Please note that all values here are machine-learned estimates of the indicated method's results, not actual calculations or measurements. Some random noise has been added.

ML-predicted HSE06 | the B-on-Ge substitution directly beside F substituting for Ge in Ge (Fd-3m) | pair dissociation energy (energy needed to split the neutral pair into isolated neutral defects) | 0.7 eV
Based on ML-predicted r2SCAN, the interfacial segregation energy for F at an interstitial site at the interface of SrSi on SiGe(110) (remark: an idealized interface) is estimated at about -1.44 eV.
Applied to Co occupying one Ge site in the first coordination shell of Sn on the Ge sublattice in germanium, ML-predicted HSE06 gives the pair binding energy (energy of the isolated neutral defects minus that of the neutral pair) as 0.7 eV.
ML-predicted r2SCAN | a film of Ga(010) on WSi-ended W5Si3-type W5Si3(110) with B at a dose of 9.0e14 cm^-2 at the interface (remark: not checked against measurements) | relaxed film-substrate work of separation | about 1.7 J/m²
Question: For the Mo(110)/SrO-ended SrTiO3(001) (cubic perovskite structure) junction incorporating O at 0.33 monolayer coverage (remark: not checked against measurements), what is the work of separation (relaxed, with the impurity staying on whichever surface gives the lower energy) in ML-predicted r2SCAN? Answer: 0.7 J/m2.
System: an interstitial Ru atom and a vacancy left by a missing N atom side by side in bulk hexagonal BN; functional: ML-predicted HSE06; neutral-pair binding energy (positive when the pair is more stable than its separate neutral parts): about 5.5 eV.
For an interstitial Li atom bound to the vacancy-dopant cluster CV in silicon, ML-predicted HSE06 gives the trap binding energy (last interstitial only, all species neutral, positive if trapped) as about 2.7 eV.
The entry for Te substituting for Ge located at the Ge(111)/Zr2Si boundary (remark: an idealized interface) records the ML-predicted r2SCAN dopant segregation energy (best interface site relative to the semiconductor interior, negative if the interface is preferred) as -2.5 eV.
Result for a single As atom replacing Si at the junction of amorphous Al0.7Ca0.3O1.35 and SiGe3(001) (remark: an idealized interface; a learned potential made the glass), ML-predicted r2SCAN level, segregation energy (negative when the best interface site is more stable than a site inside the semiconductor): about -1.6 eV.
